Neural-network predictions for materials that may not exist (not calculations).

ML-r2SCAN+rVV10 run on Ti9Co3Se16F4 (Cmmm) finished: predicted band gap Eg = 0.0 eV
ML-DFT (r2SCAN) run on F4Pd(0 1 1) surface (Fdd2) finished: ionisation energy = 9.1 eV
ML-r2SCAN+rVV10 run on Pd2RbTe3 (R-3m), paired Pd-on-Rb and Rb-on-Pd antisites, charge: 0 finished: formation energy of a close antisite pair = 2.8 eV
ML-r2SCAN+rVV10 run on BaI3Rb (R-3) finished: bulk modulus = 13 GPa
ML-DFT-PBEsol run on Au3CoCu32 (P-3m1) finished: ρ(300 K) = 3.8 uOhm cm
ML-DFT (r2SCAN) run on MgSn2Zn5 (I4/mmm) finished: E_form = 0.1 eV per atom
ML-RPBE run on GeMgRh(1 0 1) surface (Pnma) finished: *OH adsorption energy ΔE from RPBE = -1.0 eV
ML-DFT (r2SCAN) run on Au3Ta on amorphous HfO2 (remark: a learned potential made the glass) finished: work of separation with slabs frozen at the interface geometry = 1.0 J/m^2
ML-r2SCAN+U run on O3TiY (Pnma) finished: direction-averaged coefficient of linear thermal expansion (CLTE) at 300 K = 8 ppm/°C
ML-r2SCAN+rVV10 run on FO4Sn2V (P21/c) finished: hole effective mass = 1.5 m_e
ML-DFT (r2SCAN) run on Ni2P2Y (I4/mmm) finished: ρ(300 K) = 17 uOhm cm
ML-DFT (r2SCAN) run on CaRu4Sn6 (I-42m) finished: E_form = -0.2 eV per atom